Learned estimates of DFT results for known or invented materials (not first-principles results).

formula & symmetry & system & method & vacuum work function [eV] \\
\hline
orthorhombic thallium cadmium selenide (TlCd$_2$Se$_3$) & Immm, no. 71 & (103) face & ML-RPBE & 4.9 \\